Machine-learning estimates, not calculations

Crystal, Functional, Remark, W_sep [J/m^2]
HfIr₃(100) [Pm-3m] with an Au(110) [Fm-3m] overlayer, ML-r²SCAN+rVV10, -, 4.18
ZrRu(100) [Pm-3m] with a NbIr₃(110) [Pm-3m] overlayer, ML-r²SCAN+rVV10, -, 5.36
P-3m1 Zr5Te6(10-11) on I41/amd ThCl4(101), ML-r²SCAN+rVV10, this method failed a lab check: work of separation, 0.35
CoB(210) [Pnma] with a TbZn(100) [Pm-3m] overlayer, ML-r²SCAN+rVV10, -, 3.6
NiAs(10-11) [P6₃/mmc] with a CoB(001) [Pnma] overlayer, ML-r²SCAN+rVV10, -, 3.26
IrGe(001) [Pnma] with a PaAs(100) [Fm-3m] overlayer, ML-r²SCAN+rVV10, -, 2.24
CaSe(100) [Fm-3m] with a HfRu(110) [Pm-3m] overlayer, ML-r²SCAN+rVV10, this method failed a lab check: work of separation, 1.19
Sb₂Se₃(100) [Pnma] with a CuInSe₂(110) [I-42d] overlayer, ML-r²SCAN+rVV10, -, 0.32
Pbcn V2C(110) on Cmc21 Si2N2O(110), ML-r²SCAN+rVV10, this method failed a lab check: work of separation, 3.28
P63/mmc RhTe(10-10) on P4mm PbTiO3(100), ML-r²SCAN+rVV10, this method failed a lab check: work of separation, 0.46
Gd₃NbO₇(010) [Cmcm] with a Ba₃SnO(100) [Pm-3m] overlayer, ML-r²SCAN+rVV10, this method failed a lab check: work of separation, 1.63
R-3m RbSmSe2(10-14) on R-3m RbDyO2(10-14), ML-r²SCAN+rVV10, -, 0.62